Surrogate-model predictions

When Mg interstitial with charge +2 in 4H-SiC is calculated with surrogate r2SCAN, the migration energy is 2.41 eV.
We ran ML-r2SCAN on Mo atom at an interstitial site, q = +4 in In2O3 (Ia-3) (bixbyite) and found that its migration barrier is 1.66 eV.
When C migration by the interstitial mechanism in GaSb (F-43m) (zinc-blende, charge -2) is calculated with ML-predicted r2SCAN, the diffusion barrier is 0.88 eV.
We ran surrogate r2SCAN on Ar_i^0 in crystalline InGaZnO4, with Ga and Zn ordered in rows and found that its long-range migration barrier is 1.07 eV.
We ran ML-predicted HSE06 on mobile interstitial W, q = +4 in θ-Al2O3 and found that its kinetic barrier to long-range diffusion is 1.8 eV.
We ran ML-estimated r2SCAN on vacancy-assisted Sr on Cd sites (with V_Cd) in the -2 charge state in CdTe (F-43m) (zinc-blende) and found that its migration barrier is 1.66 eV.
We ran ML-estimated r2SCAN on C on interstitial sites with charge -2 in GaP (F-43m) (zinc-blende) and found that its migration barrier is 1.14 eV.
When the Ge interstitial with charge 0 in rutile TiO2 is calculated with ML-predicted r2SCAN, the migration barrier is 0.89 eV.
We ran ML-estimated r2SCAN on Ta_int, q = +2 in ZrSiO4 (I41/amd) (zircon-type) and found that its kinetic barrier to long-range diffusion is 0.47 eV.
We ran ML-r2SCAN on the +3 state of Ga interstitial in AlAs (zinc-blende) and found that its rate-limiting migration barrier is 1.13 eV.
When interstitial W atoms with charge +6 in HfO2 (P21/c) (monoclinic) is calculated with ML-estimated r2SCAN, the long-range migration barrier is 2.43 eV.
We ran surrogate r2SCAN on vacancy-assisted Ni on Ti sites (with V_Ti) in TiC (Fm-3m) (rock-salt) and found that its migration barrier is 4.61 eV.